Estimates, from a fitted model

For each compound: ML-estimated lattice constant a [angstroms]; ML-estimated bulk modulus K [GPa]; ML-estimated enthalpy of formation [eV per atom]; ML-estimated average atomic volume [Å³ per atom]; ML-estimated coefficient of thermal conductivity [W/(m K)]
Pm-3m Mn3Cu0.15Ge0.85N0.86: 4.42 132 -0.30 11.95 4.70
P6_3 AgSb3F10: 9.1 25.9 -2.19 16.10 0.56
lanthanum cerium aluminum iodide La9.5Ce0.5Al5I4 (I4/mcm): 8.7 44.2 -0.88 31.6 2.10
manganese aluminum oxide Mn3AlO (Pm-3m): 4.07 116 -0.90 12.23 7.5
Co0.06Ni0.94 intermetallic (Fm-3m): 4.71 192 -0.01 10.91 120
P-62m NdGePd: 6.6 105 -1.00 20.5 6.5
Pm-3n Ca8Ga13.3Si27Ge5.7: 9.2 75 -0.24 19.69 11.0
P2_13 CrSBi: 6.14 56 -0.43 21.8 1.34
P-42_1c Rb3PSeS3: 9.4 16.9 -1.17 31.0 0.65
Pt0.89Rh0.11Bi2 intermetallic (P31m): 8.2 81 -0.22 25.2 8.9
Fm-3m K2RbTiCl6: 10.7 17.1 -2.14 29.4 0.75
hafnium platinum nitride Hf4Pt2N (Fd-3m): 12.3 217 -1.24 16.69 3.24
lithium tantalum oxide Li2Ta4O11 (R-3c): 5.33 145 -2.99 11.37 3.65
barium yttrium sulfide BaY2S4 (Fd-3m): 10.0 65 -2.45 25.8 2.00
P63 Dy3GaWO9: 7.8 167 -3.18 12.03 1.68
F-43m SiTa4S8: 8.9 98 -1.14 18.53 2.43
I-4 Cu2ZnSn0.19Ge0.81Se4: 5.64 65 -0.46 22.0 2.95
P2_13 Rh0.97Co0.03Sb0.84As0.15Ga0.01S: 6.4 136 -0.64 17.93 6.0
P6_3/mmc Ge3CeMo: 6.9 100 -0.57 19.04 2.92
dysprosium cobalt germanide DyCo6Ge6 (P6/mmm): 5.31 163 -0.36 13.72 16.5
sodium iron hydride Na4FeH6 (R-3c): 8.3 30.5 -0.27 11.51 2.60
P-3m1 SrMg2P2: 4.33 55 -1.13 23.2 6.8
Pm-3m BaNiHfTiSe6: 6.7 49.5 -1.34 23.5 0.56
R-3 CaPO3: 7.2 75 -3.02 13.58 4.11